Values estimated by a neural network (not calculations):

According to ML-DFT-r2SCAN, Al in dilute solid solution in Zn (space group P6<sub>3</sub>/mmc, no. 194) has a solution energy relative to the elemental solute of 0.1 eV.